Task: estimate the ML-r2SCAN+rVV10 result for monoclinic Ga6C3N2(110) (P2_1, monoclinic).
Answer: surface energy 1.44 J/m²